Estimates, from a fitted model

Columns: ML-estimated formation enthalpy [eV/atom]; ML-estimated polycrystalline bulk modulus [GPa]; ML-estimated elastic modulus [GPa]
HfCuF₆ is -3.20 18.5 47.9
tristrontium diantimonide is -1.14 34.6 46.8
tribarium dinitride is -0.67 36.7 35.7
SGeO₄ is -1.54 20.9 38.5
EuMgCl₄ is -2.50 32.5 37.6
caesium metaphosphate is -2.58 23.6 29.8
Sn₃Rh is -0.36 102 118
LiAgS is -0.78 54 57